Values estimated by a neural network for known or invented materials

We ran ML-DFT (r2SCAN) on CoRe on amorphous Al2O3 with 2 O/nm² between them (remark: a learned potential made the glass) and found that its unrelaxed work of separation is 1.88 J/m².
We ran ML-r2SCAN+D3 on glassy S0.78Si0.19As0.03 (remark: a learned potential made the glass) and found that its formation energy is -0.34 eV/atom.